ML estimates (not simulated directly).

ML-r2SCAN meta-GGA gives SrPt3Sb2 (space group C2/m) a plasma frequency of 3.13 eV.
an ML model of a dielectric-dependent hybrid+SOC gives the junction between LaxBi1−xInO3 (x = 0.5) and La0.5Bi0.5Sc0.5In0.5O3, pseudomorphic on SrTiO3(001) (remark: this method failed a lab check) a conduction-band offset (La0.5Bi0.5Sc0.5In0.5O3 minus La0.5Bi0.5InO3) of -0.02 eV.
ML-r2SCAN meta-GGA gives amorphous Zn0.5In0.26Sn0.14K0.1O1.22 (remark: a learned potential made the glass) an ε(0) of 13.5.
ML-r²SCAN+rVV10 predicts that rhombohedral Ba2PCl(10-14)/monoclinic lanthanum disilicate (011) (remark: this method failed a lab check) has an ideal work of separation (W_sep) of 0.97 J/m^2.